These calculated values have been blurred a little, so none is exact.

The approximate PBE0 number for the (1+/2+) double donor level above the valence band of La replacing Hf adjacent to Si replacing Hf (LaHf–SiHf) in ferroelectric orthorhombic hafnium oxide (remark: the host may rearrange around La_Hf–Si_Hf(+1); the host may rearrange around La_Hf–Si_Hf(+2)) is 1.07 eV.
At the approximate r2SCAN meta-GGA level, the bulk-to-interface segregation energy ΔE_seg (In0.25Ga0.75As bulk reference) for scandium substituted for gallium or indium at the interface between In0.25Ga0.75As and the GaAs(001) substrate (0.78×10¹⁴ atoms/cm²) is about 0.14 eV.
The minimum segregation energy that approximate r2SCAN meta-GGA assigns to Cu dissolved in Rh at 400 K is about -0.27 eV.
The approximate HSE06 hybrid DFT binding energy Eb for neutral pair from neutral constituents (energy released on pairing) for Sc on Al's site next to interstitial H in wurtzite AlN (P63mc) is -0.1 eV.
Based on approximate HSE06 hybrid DFT, the (1-/1+) transition level above the valence band for Ge replacing Si adjacent to an interstitial K atom (Ge_{Si}–K_{i}) in alpha-quartz silica (P3221) (remark: the host may rearrange around Ge_Si–K_i(-1)) is estimated at about 5.4 eV.
The approximate r²SCAN+rVV10 with HSE06 band edges conduction band offset ΔEc (positive if lower in MoTeSe) for CaI2 on MoTeSe is 1.49 eV.
